crystal  symmetry  system  theory  remark  result
La3Zn2Ga9  Immm  (101) surface  ML-r2SCAN  -  work function Φ 3.81 eV
monoclinic PbCON₂  #4  -  ML-r2SCAN  -  ε_inf 4.69
tetragonal ErBIrRh₅  #81  -  ML-r2SCAN  -  heat of formation -0.45 eV per atom
tetragonal ordered TiNI₀.₂₅Br₀.₇₅  #99  single Ti ↔ N site swap, charge: 0  ML-r2SCAN  -  energy cost of swapping two nearby atoms 5.62 eV
orthorhombic In₄La₂BaS₁₀  #55  -  ML-r2SCAN  -  bulk elastic modulus 62 GPa
tetragonal Pd₂Ag₂Mg₅O₁₄  #100  -  ML-PBEsol  -  heat of formation -1.29 eV per atom
monoclinic GeB₂P₄O₁₁  #5  -  ML-HSE06  -  estimated band gap Eg 4.99 eV
P-4m2 InGaSb₂ (100) [zincblende (110)] with a Pnma TiSi (001) overlayer  -  -  ML-r2SCAN+rVV10 with HSE06 band edges  this method failed a lab check  n-type SBH -0.07 eV
Pbca PdSe₂ (001) with a Pm-3m YPd₃ (100) overlayer  -  -  ML-r2SCAN+rVV10 with HSE06 band edges  this method failed a lab check  n-type SBH 0.30 eV
tetragonal Y₅P₄S  #139  -  ML-r2SCAN  -  ρ(300 K) 19.3 micro-ohm cm
Cmc2₁ Zn₂PN₃ (100) deposited on F-43m BeSe (100)  -  -  ML-r2SCAN+rVV10 with HSE06 band edges  -  hole barrier from Zn₂PN₃ into BeSe -1.00 eV
SrLa3SbSe4  Cmc21  neutral La vacancy, La-rich  ML-r2SCAN+rVV10  -  ΔEf 5.72 eV
tetragonal La₉Li₂SiSe₁₀  #87  -  ML-r2SCAN  -  ρ(300 K) 35.7 micro-ohm cm
amorphous La63W30Zr7 oxide  -  -  ML-r2SCAN with HSE06's shift  a learned potential made the glass; this method failed a lab check  estimated optical band gap Eg from the Tauc plot 4.45 eV
Er3Si5 on 3C-SiC(110)  -  -  ML-r2SCAN  -  energy per unit interface area 1.80 J m⁻²
RuAl (110)/wolframite-type InTaO₄ (010)  -  -  ML-r2SCAN+rVV10  this method failed a lab check  separation work 1.70 J m⁻²
R-3m Bi₂Te₂Se (0001) deposited on Pmc2₁ AlGaN₂ (010) [wurtzite (10-10)]  -  -  ML-r2SCAN+rVV10 with HSE06 band edges  -  hole barrier from Bi₂Te₂Se into AlGaN₂ 1.06 eV
Ge covered by NiO  -  -  ML-r2SCAN with hybrid band edges  a learned potential made the glass; this method failed a lab check  conduction band offset (NiO minus Ge) 2.22 eV
CuPd(110) on YTaO4(−111) (M′-fergusonite structure)  -  -  ML-r2SCAN+rVV10 with HSE06 band edges  -  n-type SBH 2.15 eV
Fm-3m Ni(111) on Pnna GeAsSe(001)  -  -  ML-r2SCAN+rVV10 with HSE06 band edges  this method failed a lab check  n-type SBH 1.09 eV
RbCuInTe2  Pnma  (100) surface  ML-r2SCAN  -  surface formation energy 0.23 J m⁻²
cubic CuTiSb  #216  -  ML-r2SCAN  without LO-TO splitting  highest-frequency Γ mode without LO–TO splitting 223 1/cm
trigonal RuBaF₆  #152  -  ML-r2SCAN  -  G 19.2 GPa
Zr₂PtSe₆ bilayer  -  -  ML-r2SCAN+rVV10  this method failed a lab check  work of adhesion (Wad) 0.310 J m⁻²